Estimates for ideal, clean interfaces

At the surrogate r²SCAN+rVV10 level, magnesium(10-10)/cubic cadmium selenide (110) (remark: this method failed a lab check: work of separation) shows a work of separation of 0.9 J/m². At the surrogate r²SCAN+rVV10 level, δ-NbN(100)/pentatungsten trisilicide (100) shows a work of separation of 2 J/m². At the surrogate r²SCAN+rVV10 level, Pd(111) on Y2Si2O7(111) (thortveitite structure) (remark: this method failed a lab check: a work of adhesion's change between two substrates) shows a work of separation of 0.9 J/m². According to surrogate r²SCAN+rVV10, zirconium nitride (100)/ScPd3(100) has a work of separation of 2.9 J/m². At the surrogate r²SCAN+rVV10 level, lithium nitride (10-10)/lanthanum nitride (100) shows a work of separation of 1.3 J/m². At the surrogate r²SCAN+rVV10 level, niobium disilicide (0001)/VRh3(111) shows a work of separation of 5 J/m². According to surrogate r²SCAN+rVV10, NiMnSb(110)/TcP3(100) (remark: this method failed a lab check: work of separation) has a work of separation of 2 J/m². At the surrogate r²SCAN+rVV10 level, thorium monophosphide (100)/YGa2(11-20) shows a work of separation of 1.6 J/m². According to surrogate r²SCAN+rVV10, barium(110)/strontium oxide (110) (remark: this method failed a lab check: a work of adhesion's change between two substrates) has a work of separation of 1.1 J/m². According to surrogate r²SCAN+rVV10, thallium hexachloroplatinate (100)/barium hexafluorotitanate (01-12) has a work of separation of 0.2 J/m². At the surrogate r²SCAN+rVV10 level, nickel(111)/aluminum phosphate (0001) (remark: this method failed a lab check: work of separation) shows a work of separation of 1.6 J/m². According to surrogate r²SCAN+rVV10, Cmcm ScGe(001) on Pnma MoO3(100) (remark: this method failed a lab check: work of separation) has a work of separation of 1.7 J/m². At the surrogate r²SCAN+rVV10 level, titanium nitride (100)/terbium phosphate (110) (remark: this method failed a lab check: work of separation) shows a work of separation of 1 J/m². At the surrogate r²SCAN+rVV10 level, trivanadium silicide (111)/tungsten diselenide (0001) (remark: this method failed a lab check: work of separation) shows a work of separation of 1.3 J/m². According to surrogate r²SCAN+rVV10, TmMg(100)/hexagonal gallium nitride (10-10) (remark: this method failed a lab check: work of separation) has a work of separation of 3 J/m². At the surrogate r²SCAN+rVV10 level, vanadium diboride (10-11)/Ag3Sn(100) shows a work of separation of 1.8 J/m². According to surrogate r²SCAN+rVV10, I4/mmm In(101) on Pnma GeS(100) (remark: this method failed a lab check: work of separation) has a work of separation of 0.5 J/m². At the surrogate r²SCAN+rVV10 level, monoclinic molybdenum dioxide (10-1)/AgYTe2(100) (remark: this method failed a lab check: work of separation) shows a work of separation of 1 J/m². According to surrogate r²SCAN+rVV10, I4/mmm ZrAl3(001) on Pm-3m HfIr3(111) has a work of separation of 4.7 J/m². According to surrogate r²SCAN+rVV10, palladium(100)/ilmenite-type calcium stannate (10-14) (remark: this method failed a lab check: work of separation) has a work of separation of 1.5 J/m². According to surrogate r²SCAN+rVV10, tantalum nitride (10-10) (P-62m)/scandium monogermanide (010) has a work of separation of 3.2 J/m². According to surrogate r²SCAN+rVV10, scandium(0001)/strontium molybdate(IV) (110) (remark: this method has passed no lab check, and failed one on pairs that react) has a work of separation of 3.3 J/m². According to surrogate r²SCAN+rVV10, lead selenide (111)/calcium tungstate (112) has a work of separation of 0.3 J/m². According to surrogate r²SCAN+rVV10, bismuth selenide (0001)/tristrontium silicate (101) has a work of separation of 0.6 J/m². At the surrogate r²SCAN+rVV10 level, ruthenium dioxide (101)/Nb3Se4(11-20) shows a work of separation of 1.2 J/m². At the surrogate r²SCAN+rVV10 level, HoRh(110)/V8N(100) shows a work of separation of 3.8 J/m². At the surrogate r²SCAN+rVV10 level, silver subfluoride (10-10)/barium zincate (01-12) (remark: this method failed a lab check: work of separation) shows a work of separation of 1.4 J/m². According to surrogate r²SCAN+rVV10, tantalum arsenide (001)/dicobalt boride (110) has a work of separation of 4.7 J/m². At the surrogate r²SCAN+rVV10 level, chromium monoboride (111)/PtAl(100) shows a work of separation of 2.9 J/m². According to surrogate r²SCAN+rVV10, Pm-3m LaZn(110) on Fm-3m NiSi2(111) has a work of separation of 2.6 J/m². At the surrogate r²SCAN+rVV10 level, fcc cobalt(110)/scandium nitride (100) (remark: this method failed a lab check: work of separation) shows a work of separation of 1.7 J/m². According to surrogate r²SCAN+rVV10, silver(001)/magnesium titanate (0001) (remark: this method failed a lab check: a work of adhesion's change between two substrates) has a work of separation of 0.7 J/m².